Surrogate-model predictions

* low quartz (SiO2), magnesium atom occupying a silicon lattice site paired with a strontium atom occupying a silicon lattice site: surrogate HSE06 binding energy (positive if they attract) (Fermi level at the valence band's top) 1.05 eV
* sapphire (Al2O3), indium atom occupying an aluminum lattice site paired with a lanthanum atom occupying an aluminum lattice site: surrogate HSE06 binding energy (positive if they attract) (In_Al(0) + La_Al(+2) → In_Al–La_Al(+2)) 0.21 eV
* cubic Y2O3 [Ia-3], Mg on Y's site next to interstitial N: ML-HSE06 binding energy (positive if they attract) (Mg_Y(-1) + N_i(+2) → Mg_Y–N_i(+1)) 1.63 eV
* β-Ga2O3 [C2/m, no. 12], nitrogen atom occupying an oxygen lattice site paired with an oxygen interstitial: ML-HSE06 binding energy (positive if they attract) (N_O(-1) + O_i(-2) → N_O–O_i(-3)) -0.59 eV
* HfZrO4 [Pc], Ag on Hf's site next to Ga on Hf's site, an ordered alloy: surrogate HSE06 binding energy (positive if they attract) (Ag_Hf(-2) + Ga_Hf(-1) → Ag_Hf–Ga_Hf(-3)) 0.11 eV
* hexagonal GaN, arsenic atom occupying a nitrogen lattice site paired with a chlorine atom occupying a nitrogen lattice site: ML-HSE06 binding energy (positive if they attract) (Fermi level at the conduction band's bottom) 0.15 eV
* monoclinic InGaZnO4 [P2/m, no. 10], rhenium atom occupying an indium lattice site paired with a zinc interstitial, ordered arrangement of the alloy atoms: surrogate HSE06 binding energy (positive if they attract) (Re_In(0) + Zn_i(0) → Re_In–Zn_i(0)) 1.24 eV
* 4H-SiC, bismuth atom occupying a silicon lattice site paired with a phosphorus atom occupying a silicon lattice site: ML-predicted HSE06 binding energy (positive if they attract) (Fermi level at the conduction band's bottom) 0.55 eV
* diamond-cubic Ge [Fd-3m, no. 227], substitutional oxygen atom paired with a substitutional sulfur atom: surrogate HSE06 binding energy (positive if they attract) (O_Ge(+1) + S_Ge(+1) → O_Ge–S_Ge(+2)) 2.27 eV
* baddeleyite-type HfO2, iron atom occupying a hafnium lattice site paired with an indium atom occupying a hafnium lattice site: ML-estimated HSE06 binding energy (positive if they attract) (between neutral defects) 0.58 eV
* wurtzite AlN [P63mc], Ge on Al's site next to In on Al's site: estimated HSE06 binding energy (positive if they attract) (between neutral defects) 0.12 eV
* zinc blende InP [F-43m, no. 216], calcium atom occupying an indium lattice site paired with a selenium atom occupying a phosphorus lattice site: ML-estimated HSE06 binding energy (positive if they attract) (between neutral defects) 1.9 eV
* zircon (ZrSiO4), molybdenum atom occupying a zirconium lattice site paired with an oxygen vacancy defect: ML-HSE06 binding energy (positive if they attract) (Mo_Zr(+1) + v_O(0) → Mo_Zr–v_O(+1)) 1.08 eV
* rutile GeO2 [P42/mnm], Hf on Ge's site next to Sb on Ge's site: ML-predicted HSE06 binding energy (positive if they attract) (Hf_Ge(0) + Sb_Ge(+1) → Hf_Ge–Sb_Ge(+1)) 0.04 eV
* diamond cubic Si, lithium interstitial paired with a nitrogen interstitial: ML-predicted HSE06 binding energy (positive if they attract) (Li_i(+1) + N_i(0) → Li_i–N_i(+1)) 0.68 eV
* h-BN [P63/mmc, no. 194], chlorine atom occupying a nitrogen lattice site paired with a boron vacancy defect: surrogate HSE06 binding energy (positive if they attract) (Cl_N(+1) + v_B(-1) → Cl_N–v_B(0)) 6.65 eV
* ZB GaAs, aluminum atom occupying a gallium lattice site paired with a silicon atom occupying an arsenic lattice site: ML-HSE06 binding energy (positive if they attract) (Fermi level at the valence band's top) -0.09 eV
* cuprite (Cu2O), indium atom occupying a copper lattice site paired with a magnesium atom occupying a copper lattice site: estimated HSE06 binding energy (positive if they attract) (In_Cu(0) + Mg_Cu(+1) → In_Cu–Mg_Cu(+1)) 0.25 eV
* beta-Si3N4 [P63/m, no. 176], boron atom occupying a silicon lattice site paired with a zirconium atom occupying a silicon lattice site: estimated HSE06 binding energy (positive if they attract) (B_Si(-1) + Zr_Si(-2) → B_Si–Zr_Si(-3)) -0.56 eV
* rhombohedral perovskite LaAlO3, aluminum vacancy defect paired with an oxygen interstitial: ML-predicted HSE06 binding energy (positive if they attract) (v_Al(-1) + O_i(0) → v_Al–O_i(-1)) 1.93 eV
* cubic BAs, niobium atom occupying a boron lattice site paired with a nitrogen interstitial: ML-predicted HSE06 binding energy (positive if they attract) (between neutral defects) 1.63 eV
* bixbyite Sc2O3, cadmium atom occupying a scandium lattice site paired with a nickel interstitial: ML-predicted HSE06 binding energy (positive if they attract) (Cd_Sc(0) + Ni_i(+2) → Cd_Sc–Ni_i(+2)) 0.96 eV
* 2H-WS2, carbon atom occupying a sulfur lattice site paired with a potassium interstitial: ML-predicted HSE06 binding energy (positive if they attract) (Fermi level at mid-gap) 0.76 eV
* baddeleyite (ZrO2), niobium atom occupying a zirconium lattice site paired with a beryllium interstitial: surrogate HSE06 binding energy (positive if they attract) (Nb_Zr(-1) + Be_i(+2) → Nb_Zr–Be_i(+1)) 0.95 eV
* zinc-blende SiGe [F-43m], Cu on Ge's site next to Lu on Ge's site, an ordered alloy: surrogate HSE06 binding energy (positive if they attract) (Cu_Ge(0) + Lu_Ge(+1) → Cu_Ge–Lu_Ge(+1)) 0.82 eV